Estimated by a model fitted to DFT

| formula | symmetry | system | functional | remark | result |
|---|---|---|---|---|---|
| zinc-blende GaP | F-43m | V_P defect paired with W substituting for Ga at nearest-neighbour distance | ML-estimated HSE06 | shallow levels aren't counted | transition level above valence band (+3/+2) 0.02 eV |
| zinc-blende ZnS | - | nearest-neighbor pair of a Li interstitial and Ga replacing a Zn atom | surrogate HSE06 | shallow levels aren't counted | +2/0 level relative to the VBM 2.42 eV |